Machine-learning estimates, not calculations

zinc-blende SiGe (space group F-43m), Ga on Si's site next to vanadium (V, which isn't a vacancy) on Ge's site, an ordered alloy / surrogate HSE06 (remark: shallow levels aren't counted) / (0/2−) level's depth below the conduction band minimum: 0.15 eV
Si2N2O (space group Cmc21), C on Si's site next to Y on Si's site / estimated HSE06 (remark: shallow levels aren't counted) / distance of the -1/-3 level below the conduction band: 0.73 eV
β-Si3N4, C_N-Zr_Si pair / estimated HSE06 (remark: shallow levels aren't counted) / +1/0 transition level relative to the CBM (downward): 4.51 eV
alpha-Al2O3 (space group R-3c), Mg at an Al site beside Be replacing an Al atom / ML-estimated HSE06 (remark: shallow levels aren't counted) / energy of the -1/-2 transition below the conduction band bottom: 6.27 eV
wurtzite AlN (space group P63mc), Ca on the Al sublattice as a nearest neighbour of Cl on the N sublattice / ML-HSE06 (remark: shallow levels aren't counted) / energy of the 0/-1 transition below the conduction band bottom: 0.31 eV
4H-SiC, N_i interstitial beside hydrogen substituting for silicon / estimated HSE06 (remark: shallow levels aren't counted) / E_C − ε(-1/-2): 0.64 eV
wurtzite ZnO, nearest-neighbour configuration of a single P atom replacing O and substitutional S on the O site / ML-estimated HSE06 (remark: shallow levels aren't counted) / 0/-1 level below the conduction band minimum: 0.79 eV
zinc-blende InP, nearest-neighbor pair of a Mn atom occupying an In site and substitutional Cd on the In sublattice / ML-predicted HSE06 (remark: shallow levels aren't counted) / +1/0 level below the conduction band minimum: 1.33 eV
rutile TiO2, W_Ti-Cr_i complex / surrogate HSE06 (remark: shallow levels aren't counted) / ε(+5/+4) measured down from the conduction band edge: 1.99 eV
β-Ga2O3, nearest-neighbor pair of a H atom at an interstitial site and Ti on the Ga site / ML-estimated HSE06 (remark: shallow levels aren't counted) / +2/+1 transition level relative to the CBM (downward): 1.06 eV
bixbyite In2O3, nearest-neighbour configuration of a single N atom replacing O and substitutional B on the In site / ML-estimated HSE06 (remark: shallow levels aren't counted) / transition level below conduction band (+1/0): 0.45 eV
m-ZrO2, Ti substituting for Zr paired with a Na_i interstitial / surrogate HSE06 (remark: shallow levels aren't counted) / energy of the +2/+1 transition below the conduction band bottom: 4.91 eV
fluorite CeO2, Ca_Ce substitutional defect with Se at a site normally held by O as its nearest neighbour / estimated HSE06 (remark: shallow levels aren't counted) / transition level below conduction band (+4/+2): 2.4 eV
2H-MoS2 (space group P63/mmc), one N atom in an interstitial position and a single Na atom replacing Mo on neighbouring sites / ML-predicted HSE06 (remark: shallow levels aren't counted) / transition level below conduction band (-1/-2): 0.74 eV
hexagonal La2O3 (space group P-3m1), Mn atom at an interstitial site beside Ge in place of one La atom / ML-HSE06 (remark: shallow levels aren't counted) / energy of the +4/+3 transition below the conduction band bottom: 3.17 eV
diamond (C), B_C-V_C pair / surrogate HSE06 (remark: shallow levels aren't counted) / transition level below conduction band (+1/0): 4.36 eV
α-GaN, Sc on Ga's site next to interstitial Ni / surrogate HSE06 (remark: shallow levels aren't counted) / depth of the +2/+1 level below the CBM: 2.36 eV
cubic Y2O3 (space group Ia-3), O vacancy beside W replacing an Y atom / ML-predicted HSE06 (remark: shallow levels aren't counted) / -1/-3 transition level relative to the CBM (downward): 0.45 eV
monoclinic HfO2 (space group P21/c), extra, interstitial H atom beside a P atom occupying a Hf site / ML-HSE06 (remark: shallow levels aren't counted) / E_C − ε(0/-2): 1.19 eV
h-BN (space group P63/mmc), nearest-neighbor pair of substitutional Y on the B sublattice and a C_B substitution / surrogate HSE06 (remark: shallow levels aren't counted) / +2/+1 thermodynamic level below the CBM: 5.46 eV
2H-WS2 (space group P63/mmc), C_i defect immediately neighbouring a single H interstitial / ML-HSE06 (remark: shallow levels aren't counted) / transition level below conduction band (0/-1): 0.63 eV
silicon, extra, interstitial Cl atom next to a K interstitial / estimated HSE06 (remark: shallow levels aren't counted) / transition level below conduction band (+1/0): 0.23 eV
quartz-type GeO2, Zn_Ge-Na_i complex / ML-predicted HSE06 (remark: shallow levels aren't counted) / transition level below conduction band (0/-1): 3.77 eV
tetragonal SrTiO3 (space group I4/mcm), As on O's site next to Mg on Ti's site / estimated HSE06 (remark: shallow levels aren't counted) / distance of the +3/+1 level below the conduction band: 1.75 eV